Estimated by a model fitted to DFT

P-6m2 WC(10-11) on Pm-3m VIr3(100) was studied in estimated r2SCAN+rVV10, where its ideal work of separation (W_sep) equals 5.62 J/m².
Hf3Te2(001) [I4/mmm] deposited on CaCrO4(101) [I41/amd] was studied in estimated r2SCAN+rVV10 (remark: this method failed a lab check: work of separation), where its ideal work of separation (W_sep) equals 0.33 J/m².
Pm-3m SrHg(100) on Cmce Ga(111) was studied in estimated r2SCAN+rVV10, where its ideal work of separation (W_sep) equals 1.93 J/m².
Within estimated r2SCAN+rVV10, Im-3m Cr(111) on P63/mmc BN(0001) (remark: this method failed a lab check: work of separation) is found to have an ideal work of separation (W_sep) of 0.14 J/m².
Ti3O(0001) [P-31c] deposited on CuSe2(101) [Pnnm] was studied in estimated r2SCAN+rVV10, where its ideal work of separation (W_sep) equals 4.37 J/m².
AgMg(110) on Ta2C(01−12) (anti-CdI2 structure) was studied in estimated r2SCAN+rVV10 (remark: this method has passed no lab check, and failed one on pairs that react), where its separation work equals 2.41 J/m².
Within estimated r2SCAN+rVV10, the Tl(0001)–fluorite-structured SrF2(111) interface (remark: this method failed a lab check: a work of adhesion's change between two substrates) is found to have a separation work of 0.3 J/m².
Within estimated r2SCAN+rVV10, Pt(100) [Fm-3m] deposited on Zr3Ge(100) [P42/n] is found to have an ideal work of separation (W_sep) of 5.67 J/m².
YPt2(110) [Fd-3m] deposited on RhSi(110) [P213] was studied in estimated r2SCAN+rVV10, where its ideal work of separation (W_sep) equals 3.3 J/m².
AgCd2GaS4(100) [Pmn21] deposited on Ga2O3(100) [C2/m] was studied in estimated r2SCAN+rVV10, where its ideal work of separation (W_sep) equals 0.45 J/m².
CoB(110) [Pnma] deposited on GaAs(110) [F-43m] was studied in estimated r2SCAN+rVV10 (remark: this method failed a lab check: work of separation), where its ideal work of separation (W_sep) equals 2.47 J/m².
Within estimated r2SCAN+rVV10, Mo(110) [Im-3m] deposited on Nb5N6(0001) [P63/mcm] is found to have an ideal work of separation (W_sep) of 2.34 J/m².